Estimates, from a fitted model

Columns: ML-estimated modulus of rigidity [GPa]; ML-estimated Young's modulus [GPa]; ML-estimated average volume per atom [Å³]; ML-estimated room-temperature thermal conductivity [W/m·K]; ML-estimated enthalpy of formation ΔH_f [eV/atom]
Al2Gd2BaO7: 94 227 12.27 2.70 -3.62
Be2Si0.79Sn0.2Sb0.009As0.001: 91 204 12.47 20.2 -0.03
PdTi6SiC4: 116 286 12.00 16.2 -0.91
SeS5: 6.4 16.6 25.9 1.68 -0.02
NiMn2C: 82 207 10.42 13.2 -0.13
FeNbZr: 51 143 17.09 10.6 -0.18
RhIn2: 48.7 129 19.42 31.5 -0.41
Al2Cs2Na3F11: 20.5 51 15.09 1.31 -3.48
Ti6Cs2O13: 58 157 13.52 2.05 -3.16
Fe2NbLuO7: 75 196 11.29 2.94 -2.61
Ta0.06Ti0.94B1.97: 260 575 8.64 97 -1.09
Ti3Si0.3Ge0.7C2: 133 317 12.18 33.2 -0.90
InPRh: 53 142 16.90 9.1 -0.58
As0.84Sb0.16: 28.8 72 23.1 2.89 -0.01
Os3P6Pd20: 46.3 130 14.23 11.0 -0.36
NiVZr: 45.3 125 15.73 7.4 -0.27
MgV2S6: 23.6 59 18.86 3.75 -1.00
AlGeOs6N4: 98 250 11.75 15.3 -0.01
B2CCa: 84 202 11.48 30.9 -0.40
ZnK2Se2O8: 16.3 41.3 15.88 1.33 -1.42
Zr3SiC2: 123 298 14.82 27.8 -1.01
Sb1.95As0.05Se3: 14.5 35.6 27.1 0.83 -0.25
Mn2.43Fe0.4418Al0.0282Ca0.12Ga1.98Si3O12: 82 201 10.27 3.55 -2.63
Mg1.7Ga1.3O4: 78 207 10.42 10.4 -2.69
Pt3Al7: 71 188 15.91 44.3 -0.82
Sr6YGa(BO3)6: 45.8 112 12.32 1.68 -3.14
Tb0.95Ba0.05: 19.8 49.0 32.8 5.9 -0.03
ordered HgTe0.25S0.75: 15.1 39.5 27.0 0.72 -0.20
InSmTe3 (Cmc21): 15.7 40.8 33.3 0.70 -1.02
Tl2Se3F14: 6.9 17.8 16.98 0.59 -1.73
Ag3Mn: 33.0 91 17.02 60 0.03
HgEu2O4: 41.0 108 15.47 3.19 -2.63